Estimates from a network trained on simulations for materials that may not exist (not calculations):

According to ML-r²SCAN, Ru₄Nb₂MnZr₂La in Pmmm has a S-wave velocity VS of 2.7 km/s.

At the ML-r²SCAN level, BiNi₆YCl₆O₆ in Pmn2₁ shows a S-wave velocity VS of 2.7 km/s.

At the ML-r²SCAN level, InMgCa₄ in C2/m shows a S-wave velocity VS of 2.5 km/s.

At the ML-r²SCAN level, Cd₂TeSe₃ in Pm shows a S-wave velocity VS of 1.6 km/s.

At the ML-r²SCAN+rVV10 level, TaNO in R3̄m shows a S-wave velocity VS of 2.7 km/s.

According to ML-r²SCAN, Bi₄As₃La in Pm3̄m has a S-wave velocity VS of 1.8 km/s.

At the ML-r²SCAN+rVV10 level, SnK₈Sb₄ in Fd3̄m shows a S-wave velocity VS of 1.7 km/s.

At the ML-r²SCAN level, Mn₆TbAs₆ in P6/mmm shows a S-wave velocity VS of 3.0 km/s.

At the ML-r²SCAN level, Fe₆₄MnSi₆₃ in Pm3̄m shows a S-wave velocity VS of 4.8 km/s.

According to ML-r²SCAN+rVV10, Ta₂CdGa₆SiNi₂P₁₂ in I4̄ has a S-wave velocity VS of 3.0 km/s.

At the ML-r²SCAN level, Rh₄Sc₄Ca₅ in I4/m shows a S-wave velocity VS of 2.0 km/s.

At the ML-r²SCAN level, LaHf2Sn5Ru4 in Cmcm shows a S-wave velocity VS of 2.4 km/s.

At the ML-r²SCAN level, La₅O₄F in Immm shows a S-wave velocity VS of 2.7 km/s.

At the ML-r²SCAN level, Y2Ag4Ge3Si in F-43m shows a S-wave velocity VS of 1.9 km/s.

According to ML-r²SCAN+rVV10, Bi₂RbCl₇ in P1̄ has a S-wave velocity VS of 1.3 km/s.

At the ML-r²SCAN level, Al₄Au₅Sc in P4/mmm shows a S-wave velocity VS of 1.6 km/s.